Predictions of a model fitted to DFT for materials that may not exist (not calculations):

* V2Ni2Pt (Immm): ML-r2SCAN formation energy per atom -0.32 eV/atom
* MgMn2Au9 (P4/mmm): ML-r2SCAN formation energy per atom -0.26 eV/atom
* Cs5ScInAgF12 (Fm-3m): ML-r2SCAN+rVV10 formation energy per atom -3.16 eV/atom
* Hf4ZnPN2 (P-6m2): ML-r2SCAN formation energy per atom -1.30 eV/atom